Machine-learning estimates, not calculations

Ibam Ba2ZnBi2(010) on Pca21 HfO2(100) / ML-r2SCAN+rVV10 / work of separation W_sep: 0.9 J m-2